| Crystal | Symmetry | Case | Theory | Remark | Result |
|---|---|---|---|---|---|
| Th5C4 | No. 166 | - | ML-r²SCAN | - | intraband plasma frequency 3.16 eV |
| Tb2PdRu | Fm-3m | (111) surface | ML-r²SCAN | - | surface formation energy 1.48 J m-2 |
| ZrTe3(001)/cubic ZrO2(110) interface | - | - | ML-r2SCAN+rVV10 with HSE06 band edges | this method failed a lab check | n-SBH 3.63 eV |
| β-Al1.5In0.5O3/β-Al0.75In0.5Ga0.75O3 heterojunction grown on β-In0.25Ga1.75O3(−201) | - | - | an ML model of a dielectric-dependent hybrid + spin-orbit coupling | this method failed a lab check | conduction band offset of β-Al0.75In0.5Ga0.75O3 with respect to β-Al1.5In0.5O3 -0.75 eV |
| Sc | Fm-3m | dilute Cu solute | ML-r²SCAN | - | enthalpy of solution from the pure element 0.19 eV |
| In3Te6Pb11 | R-3c | (11-20) surface | ML-r²SCAN | - | E_vac − E_F 3.97 eV |
| Al0.5625Ga0.4375As0.4375P0.5625/CdSe heterojunction grown on GaAs(001) | - | - | ML-HSE06 + spin-orbit coupling | this method failed a lab check | valence band offset of Al0.5625Ga0.4375As0.4375P0.5625 with respect to CdSe 0.19 eV |
| NbH2 contact on AlGaN2(000-1) | - | - | ML-r²SCAN | - | areal energy density of the interface -0.25 J m-2 |